ML-HSE06+SOC gives Al0.125Ga0.875As/Si0.15625Ge0.84375 on AlAs0.6875P0.3125(001) (remark: this method failed a lab check) an Ec(Si0.15625Ge0.84375) - Ec(Al0.125Ga0.875As) of -0.03 eV. ML-r2SCAN gives the MnO3Si4(100) surface (Cmmm, No. 65) a surface energy of 0.60 J/m^2. ML-r²SCAN+rVV10 predicts that the (01-1) surface of LiAg2VS4 (P-1) has a surface energy of 0.33 J/m^2. ML-r2SCAN gives amorphous silicon aluminum yttrium oxide (Al/(Si+Al+Y) = 0.16, Y/(Si+Al+Y) = 0.07) (remark: a learned potential made the glass) a formation energy of -2.99 eV per atom.